# Machine-learning estimates (not simulated directly)

Calculations on a dilute Sc solute in Cu (Fm-3m) with ML-DFT-r2SCAN yield an enthalpy of solution from the pure element of 0.03 eV.